Machine-learning estimates for materials that may not exist (not simulated directly)

Formula; Method; Remark; E_form [eV atom⁻¹]
amorphous As34Ga18S48; ML-r²SCAN+D3; a learned potential made the glass; -0.28